{"compound": "AgBS2", "space_group": "R3c, #161", "system": "Sr on the Ag site, in the growth that favours it most", "method": "ML-r²SCAN with HSE06 band edges", "remark": "further charges may be stable", "E_form at the VBM (q = +1) [eV]": 0.38}